ML-HSE06 + spin-orbit coupling gives an In0.3125Ga0.6875As/Al0.375Ga0.625Sb heterostructure grown on InAs(001) (remark: this method failed a lab check) a CBM of the second layer relative to the first layer of 1.16 eV.